Output of a DFT surrogate for known or invented materials (not calculations).

| Formula | Symmetry | Method | Estimated band gap Eg [eV] |
|---|---|---|---|
| zinc niobium telluride ZnNb6Te8 | P-3, no. 147 | ML-r2SCAN+rVV10 | 0.00 |